ML-r2SCAN+rVV10 predicts that Cu(111)/scheelite-type HfGeO₄(001) (remark: this method failed a lab check) has an interfacial work of separation of 0.8 J m⁻².
ML-r2SCAN+rVV10 gives Tl(0001) on Mo2N(001) (anti-anatase structure) (remark: this method failed a lab check) an interfacial work of separation of 1.6 J m⁻².
ML-r2SCAN+rVV10 gives CuAu(101)/molybdenum disilicide-type MoSi₂(110) (remark: this method failed a lab check) an interfacial work of separation of 2.7 J m⁻².
ML-r2SCAN+rVV10 gives Rh(001)/orthorhombic perovskite-type LaScO₃(100) (remark: this method failed a lab check) an interfacial work of separation of 1.9 J m⁻².
ML-r2SCAN+rVV10 gives In(101)/rhenium diboride-type ReB₂(101̄0) (remark: this method failed a lab check) an interfacial work of separation of 2.5 J m⁻².
ML-r2SCAN+rVV10 predicts that Y(0001)/rutile-type MgF₂(110) (remark: this method failed a lab check) has an interfacial work of separation of 1.0 J m⁻².
ML-r2SCAN+rVV10 gives Pb(111) on YB-ended YB2(11−21) (aluminium diboride structure) (remark: this method failed a lab check) an interfacial work of separation of 1.5 J m⁻².
ML-r2SCAN+rVV10 predicts that Cu(001)/Fe2P-type Pd₂Si(112̄1) (remark: this method failed a lab check) has an interfacial work of separation of 3.1 J m⁻².
ML-r2SCAN+rVV10 predicts that NiAl(110)/andalusite-type Al₂SiO₅(001) (remark: this method failed a lab check) has an interfacial work of separation of 0.9 J m⁻².
ML-r2SCAN+rVV10 predicts that Pt(001)/Co2Si-type Ni₂Si(101) (remark: this method failed a lab check) has an interfacial work of separation of 4.4 J m⁻².
ML-r2SCAN+rVV10 predicts that Ag(001)/rock salt-type TaC(001) (remark: this method failed a lab check) has an interfacial work of separation of 1.7 J m⁻².
ML-r2SCAN+rVV10 predicts that Pd(001)/Mo-ended A15-type Mo₃Si(001) (remark: this method failed a lab check) has an interfacial work of separation of 4.5 J m⁻².
ML-r2SCAN+rVV10 gives Ga(010)/FeB-type ZrSi(111) (remark: this method failed a lab check) an interfacial work of separation of 2.2 J m⁻².
ML-r2SCAN+rVV10 predicts that Al₃Sc(111)/rock salt-type LiCl(001) (remark: this method failed a lab check) has an interfacial work of separation of 0.3 J m⁻².
ML-r2SCAN+rVV10 gives Bi(0001)/B-ended CuAl2-type Ta₂B(001) (remark: this method failed a lab check) an interfacial work of separation of 1.3 J m⁻².
ML-r2SCAN+rVV10 gives Mg(0001)/BaO-ended cubic perovskite-type BaZrO₃(001) (remark: this method failed a lab check) an interfacial work of separation of 0.6 J m⁻².